Machine-learning estimates, not calculations

monoclinic HfO2, phosphorus at an oxygen site paired with a W_Hf substitution; estimated HSE06; binding energy (positive if they attract) (P_O(-1) + W_Hf(+2) → P_O–W_Hf(+1)) 1.78 eV
α-quartz SiO2, one Zn atom in place of a host Si atom directly beside F at a site normally held by O; ML-estimated HSE06; binding energy (positive if they attract) (Fermi level at mid-gap) 4 eV
4H-SiC, single O atom replacing C paired with the Fe_i defect at nearest-neighbour distance; estimated HSE06; reaction energy gain for O_C(0) + Fe_i(0) → O_C–Fe_i(0) 1.35 eV